Q: What does ML-DFT-r2SCAN give for NdBiO$_4$ in P2$_1$/c, #14?
A: The density is 8.07 g/cm³.

Task: estimate the ML-r²SCAN+U result for CaZn$_3$Ni$_6$Ge$_4$O$_{12}$ in P1, #1 (temperature: 300 K).
Answer: four phonon percent of heat carrying phonons scattering 11.9

Q: What does ML-r²SCAN+rVV10 with HSE06 band edges give for the H interstitial in MgZn$_2$Te$_3$ in Cc, #9 (defect formation energy minimized over growth conditions) (remark: further charges may be stable)?
A: The formation energy with Fermi level at valence band top (charge +1) is 1.10 eV.

Q: What does ML-DFT-r2SCAN give for MgZrAl in I4/mmm, #139?
A: The mean interband ε2 from 800 to 2500 nm is 28.7.

Q: What does ML-r²SCAN with HSE06 band edges give for Si(001) with a LaIr$_2$ overlayer, with interfacial Zr (remark: this method failed a lab check)?
A: The hole barrier is 0.67 eV.

Q: What does ML-DFT-r2SCAN give for La$_3$Rh$_2$Si$_4$ in C2/m, #12?
A: The permittivity at 633 nm (ε2) is 14.7.

Q: What does ML-r²SCAN+rVV10 with HSE06 band edges give for a Fm-3m Pt(111)/P2$_1$/c As$_2$Se$_3$(010) stack (remark: this method failed a lab check)?
A: The hole barrier is 0.79 eV.

Q: What does ML-r²SCAN+rVV10 give for Pmmn Cu3Ge(001) on P4/mmm CuAu(101)?
A: The contact potential is -0.37 eV.

Q: What does ML-DFT-r2SCAN give for ScNbC$_2$ in P6$_3$/mmc, #194?
A: The interband ε2 (3 eV) is 10.4.

Task: estimate the ML-DFT-r2SCAN result for Ti$_3$Se(PO$_4$)$_6$ in I4/m, #87 (temperature: 300 K).
Answer: frequency below which heat is carried (90%) 355 cm-1

Q: What does ML-DFT-r2SCAN give for La2Mg7SnN8 in C2/c?
A: The transverse sound speed is 4.00 km/s.

Task: estimate the ML-DFT-r2SCAN result for GaAl$_2$P$_3$ in Cc, #9.
Answer: mean phonon frequency 290 cm-1